crystal & symmetry & case & functional & remark & result \\
\hline
a-SiO$_{2}$/a-HfO$_{2}$ (oxide layer: 75% V + 25% Cs) & - & - & ML-DFT-r2SCAN & a learned potential made the glass; this method failed a lab check; the HfO2 is largely crystalline & threshold shift -0.878 V \\
MgO & Fm-3m & Cr on Mg's site & an ML model of the study of a defect (r2SCAN, against HSE06's band edges, with one trapped carrier's self-interaction removed) & further charges may be stable & defect's formation energy in mid-gap, under the growth that favours it -0.03 eV \\